These calculated values have been blurred a little, so none is exact.

Based on approximate r²SCAN+rVV10, the work of separation for the hexagonal Co(0001)/hexagonal WS2(0001) interface (remark: this method failed a lab check: work of separation) is estimated at about 0.96 J/m².
We consider the γ′-Cu3Al(001)/tetragonal K2PdCl4(111) interface (remark: this method failed a lab check: work of separation), for which the approximate r²SCAN+rVV10 work of separation is about 1.12 J/m².
For the hexagonal LaCu2(10-11)/tetragonal SrNb4O6(001) interface, the work of separation at the approximate r²SCAN+rVV10 level of theory is 2.04 J/m².
[approximate r²SCAN+rVV10] The work of separation for the rhombohedral Ba2NF(10-14)/cubic ScF3(100) interface is 1.65 J/m².
Modelling Fddd TiGe2(111) on I4/mmm Ba2ZrS4(001) (remark: this method failed a lab check: work of separation) with approximate r²SCAN+rVV10, one finds that the work of separation is 0.22 J/m².
The approximate r²SCAN+rVV10 functional places the work of separation for the Co(0001)–niobium monoxide-type NbO(110) interface (remark: this method failed its lab check) at 3.0 J/m².
We consider P63/mmc BN(0001) on R-3m RbSmS2(0001), for which the approximate r²SCAN+rVV10 work of separation is 0.13 J/m².
This section concerns the orthorhombic BaPd(010)/tetragonal MgF2(100) interface (remark: this method failed a lab check: work of separation), whose work of separation in approximate r²SCAN+rVV10 is 0.5 J/m².
Note on the tetragonal Ba2OTe(001)/thortveitite-type In2Si2O7(110) interface: work of separation with approximate r²SCAN+rVV10 is 0.6 J/m².
The value we adopt for the approximate r²SCAN+rVV10 work of separation of the tetragonal PaAs2(101)/monoclinic Lu2SiO5(11-1) interface (remark: this method failed a lab check: work of separation) is about 1.3 J/m².
Note on the In(101)–α-MoB-type WB(112) interface: work of separation with approximate r²SCAN+rVV10 is about 1.7 J/m².
The approximate r²SCAN+rVV10 functional places the work of separation for the orthorhombic PtO2(010)/zinc-blende AlSb(110) interface at about 4.0 J/m².
When the cubic YPd3(111)/MAX-phase Ti2AlN(0001) interface is treated with approximate r²SCAN+rVV10, the work of separation is 4.31 J/m².
In approximate r²SCAN+rVV10, the work of separation associated with the tetragonal MgAs4(100)/tetragonal Ga2AsP(112) [zincblende (110)] interface is about 1.13 J/m².
